Estimates, from a fitted model

# ML-estimated average atomic volume [Å³ per atom]; ML-estimated Debye temperature θ_D [kelvin]
KB3Te3, 25.7 195
K2SrAs2O7, 16.09 335
CaTlCl3, 28.5 183
Sr2MgMo0.95W0.05O6, 12.26 487
EuRu, 22.6 189
ScFe3, 13.73 429
SiIrP (Pnma), 14.73 445
BSiH6N3F4, 9.11 385